Output of a DFT surrogate for possibly hypothetical materials.

Task: estimate the ML-r²SCAN+rVV10 result for Cs$_{2}$GaCrS$_{4}$ (P$\bar{1}$, no. 2).
Answer: electron effective mass 5.7 electron masses

Q: What does ML-r2SCAN give for a film of crystalline SbAlC$_{2}$ on a-HfSiO$_{4}$, with 7 interfacial O atoms per nm² (remark: a learned potential made the glass)?
A: The unrelaxed work of separation is 1.60 J/m².

Task: estimate the ML-r²SCAN+rVV10 with HSE06 band edges result for the Mo(110)–monolayer h-BN interface (remark: this method failed a lab check).
Answer: electron barrier 2.07 eV

Q: What does ML-r2SCAN give for Na4Ge2B5C6 (P63/mmc)?
A: The plasma frequency is 3.12 eV.

Q: What does ML-r²SCAN with HSE06's shift give for ZnO-GeO$_{2}$ glass (molar ratio 56:44) (remark: a learned potential made the glass; this method failed a lab check)?
A: The predicted Tauc gap is 3.20 eV.

Task: estimate the ML-RPBE result for CaLaAl$_{16}$Rh$_{8}$(116) (I$\bar{4}$, no. 82).
Answer: adsorption energy of H by RPBE -0.36 eV

Task: estimate the ML-r²SCAN+U result for Zn$_{2}$VO$_{4}$ (I4$_{1}$/amd, no. 141).
Answer: mean linear thermal expansion at 300 K 7.4 ppm/K

Q: What does ML-r2SCAN give for Mg$_{3}$Pd$_{3}$In$_{2}$ (C2/m, no. 12)?
A: The plasma frequency is 5.94 eV.

Task: estimate the ML model of a learned potential result for amorphous Ge27As10Te63.
Answer: density 5.26 g/cm³

Q: What does ML-r²SCAN with HSE06 band edges give for InAlAs$_{2}$(110) covered by Nb$_{3}$Rh (remark: this method failed a lab check)?
A: The electron barrier is 0.47 eV.

Q: What does an ML model of a learned potential give for S$_{48}$As$_{29}$Te$_{23}$ glass?
A: The density is 3.80 g/cm³.

Task: estimate the ML-r²SCAN+rVV10 with HSE06 band edges result for a N-for-Se substitution (NSe) in Sr$_{3}$Ca$_{3}$Lu$_{2}$Cu$_{2}$Se$_{10}$ (Pc, no. 7) (at the chemical potential limit most favorable to the defect) (remark: further charges may be stable).
Answer: formation energy with Fermi level in mid gap 2.48 eV